Estimated by a model fitted to DFT

4H-SiC, As on Si's site next to Be on C's site by ML-HSE06 (remark: shallow levels aren't counted) -> transition level above valence band (+1/0) 0.51 eV
wurtzite GaN, Ge on Ga's site next to interstitial Ga by estimated HSE06 (remark: shallow levels aren't counted) -> E(+4/+2) − E_VBM 1.35 eV
polar orthorhombic HfO2, C on the Hf site paired with a Li_Hf substitution by ML-HSE06 (remark: shallow levels aren't counted) -> (-5/-7) level measured from the valence band maximum 5.56 eV
β-Ga2O3, V_Ga-Cu_i pair by ML-HSE06 (remark: shallow levels aren't counted) -> 0/-1 charge-state transition energy above the VBM 1.97 eV
w-AlN, nearest-neighbor pair of a Na_i interstitial and carbon substituting for aluminum by ML-estimated HSE06 (remark: shallow levels aren't counted) -> transition level above valence band (+2/0) 3.28 eV
α-quartz SiO2, Re_Si substitution beside a Na atom occupying a Si site by ML-predicted HSE06 (remark: shallow levels aren't counted) -> -1/-2 level relative to the VBM 3.75 eV
Hf0.5Zr0.5O2 in hafnia's polar orthorhombic form, with Hf and Zr in alternate (001) planes, 1NN complex of substitutional K on the Zr site with the Ge_Hf substitutional defect by estimated HSE06 (remark: shallow levels aren't counted) -> -1/-3 level relative to the VBM 1.97 eV
hexagonal La2O3, Mo_La substitutional defect as a nearest neighbour of Se at a site normally held by O by ML-predicted HSE06 (remark: shallow levels aren't counted) -> +1/0 charge-state transition energy above the VBM 3.78 eV
α-Al2O3, Co_i-H_i pair by estimated HSE06 (remark: shallow levels aren't counted) -> transition level above valence band (+3/+2) 2.67 eV
monoclinic ZrO2 (P21/c), Ga on Zr's site next to W on Zr's site by estimated HSE06 (remark: shallow levels aren't counted) -> transition level above valence band (-2/-3) 5.18 eV